ML estimates for materials that may not exist

We ran ML-r2SCAN on sodium deposited on AlGaSb<sub>2</sub>(001) and found that its interface energy is -1.1 J/m².
We ran ML-r2SCAN on Mg<sub>2</sub>Au deposited on germanium(110) and found that its interface energy is 0.7 J/m².
We ran ML-r2SCAN on PtGa<sub>2</sub> deposited on diamond(110) and found that its interface energy is 4.3 J/m².
We ran ML-r2SCAN on PtTe on GaAs(110) and found that its interface energy is 0.5 J/m².
We ran ML-r2SCAN on scandium deposited on α-Ga<sub>2</sub>O<sub>3</sub>(0001) and found that its interface energy is -7.1 J/m².
When NbPd<sub>3</sub> deposited on In<sub>2</sub>AsP(001) is calculated with ML-r2SCAN, the interface energy is 0.4 J/m².
We ran ML-r2SCAN on Zr<sub>2</sub>Cu deposited on gallium antimonide (100) and found that its interface energy is -0.4 J/m².
When V<sub>3</sub>Ge deposited on aluminum nitride (000-1) is calculated with ML-r2SCAN, the interface energy is 2.4 J/m².
When Ta<sub>3</sub>Sn deposited on AlGaN<sub>2</sub>(000-1) is calculated with ML-r2SCAN, the interface energy is 0.4 J/m².
We ran ML-r2SCAN on LaTe on SiGe(001) and found that its interface energy is 0.5 J/m².
We ran ML-r2SCAN on PtSb deposited on diamond(111) and found that its interface energy is 3.8 J/m².
When PdCu deposited on cadmium selenide (10-10) is calculated with ML-r2SCAN, the interface energy is 0.7 J/m².
When hafnium disilicide deposited on zinc oxide (0001) is calculated with ML-r2SCAN, the interface energy is -3.1 J/m².
We ran ML-r2SCAN on MgEr deposited on zinc oxide (0001) and found that its interface energy is -7.1 J/m².
We ran ML-r2SCAN on palladium monotelluride deposited on aluminum arsenide (001) and found that its interface energy is 0.6 J/m².
We ran ML-r2SCAN on PdCoO2 on GaP(001) and found that its interface energy is -1.7 J/m².
We ran ML-r2SCAN on calcium monosilicide deposited on aluminum nitride (0001) and found that its interface energy is 1.7 J/m².
We ran ML-r2SCAN on tungsten digermanide deposited on gallium nitride (0001) and found that its interface energy is 1.8 J/m².
We ran ML-r2SCAN on tantalum diboride deposited on aluminum phosphide (001) and found that its interface energy is 1.2 J/m².
When LaGe on Ge(111) is calculated with ML-r2SCAN, the interface energy is 0.4 J/m².
When AuGa2 on ZnS(110) is calculated with ML-r2SCAN, the interface energy is 0.7 J/m².
When erbium monosilicide deposited on AlGaSb<sub>2</sub>(110) is calculated with ML-r2SCAN, the interface energy is 0.3 J/m².
We ran ML-r2SCAN on LaNi<sub>3</sub> deposited on AlGaN<sub>2</sub>(0001) and found that its interface energy is 0.7 J/m².
When CuGa<sub>2</sub> deposited on gallium nitride (000-1) is calculated with ML-r2SCAN, the interface energy is 1.0 J/m².
We ran ML-r2SCAN on VPt2 on InAlAs2(001) and found that its interface energy is 0.7 J/m².
We ran ML-r2SCAN on NbRh deposited on beryllium telluride (110) and found that its interface energy is 0.8 J/m².
We ran ML-r2SCAN on lanthanum hexaboride deposited on AlGaN<sub>2</sub>(0001) and found that its interface energy is 1.7 J/m².
When ScCu on In2AsP(001) is calculated with ML-r2SCAN, the interface energy is -1.2 J/m².
When Mo<sub>3</sub>Ga deposited on SiGe(100) is calculated with ML-r2SCAN, the interface energy is 1.3 J/m².
We ran ML-r2SCAN on cobalt monosilicide deposited on AlGaN<sub>2</sub>(10-10) and found that its interface energy is 2.2 J/m².
We ran ML-r2SCAN on V<sub>3</sub>Pt deposited on Ga<sub>2</sub>AsP(110) and found that its interface energy is 0.9 J/m².
When NbPd<sub>3</sub> deposited on indium arsenide (110) is calculated with ML-r2SCAN, the interface energy is 0.5 J/m².